ML-HSE06 + SOC gives In0.5Ga0.5As0.9375Sb0.0625/InAsP (P content 68.75%), strained to InP (001) (remark: this method failed a lab check) a hole barrier from In0.5Ga0.5As0.9375Sb0.0625 into InAs0.3125P0.6875 of 0.32 eV.

ML-HSE06 + SOC gives ZnMgSe (Zn content 81.25%)/AlAs, strained to GaAs (001) (remark: this method failed a lab check) a hole barrier from Zn0.8125Mg0.1875Se into AlAs of -0.61 eV.

ML-HSE06 + SOC predicts that In0.8125Al0.1875As0.375P0.625/In0.25Al0.6875Ga0.0625As on InP(001) (remark: this method failed a lab check) has a hole barrier from In0.8125Al0.1875As0.375P0.625 into In0.25Al0.6875Ga0.0625As of -0.07 eV.

ML-HSE06 + SOC gives Si0.1875Ge0.8125/Si0.71875Ge0.28125 on Si0.5Ge0.5(001) (remark: this method failed a lab check) a hole barrier from Si0.1875Ge0.8125 into Si0.71875Ge0.28125 of 0.46 eV.

ML-HSE06 + SOC gives GaAsSb (Sb content 25%)/Al0.3125In0.6875As0.8125P0.1875, strained to ZnSe (110) (remark: this method failed a lab check) a hole barrier from GaAs0.75Sb0.25 into Al0.3125In0.6875As0.8125P0.1875 of 0.36 eV.

ML-HSE06 + SOC gives AlAsP (P content 37.5%)/AlGaAs (Al content 43.75%), strained to InP (001) (remark: this method failed a lab check) a hole barrier from AlAs0.625P0.375 into Al0.4375Ga0.5625As of -0.40 eV.

ML-HSE06 + SOC predicts that Hg0.625Zn0.375Se0.0625Te0.9375/MgSeTe (Te content 12.5%), strained to ZnTe (001) (remark: this method failed a lab check) has a hole barrier from Hg0.625Zn0.375Se0.0625Te0.9375 into MgSe0.875Te0.125 of 1.60 eV.

ML-HSE06 + SOC predicts that SiGe (Ge content 78.125%)/Si, strained to Ge (110) (remark: this method failed a lab check) has a hole barrier from Si0.21875Ge0.78125 into Si of 0.43 eV.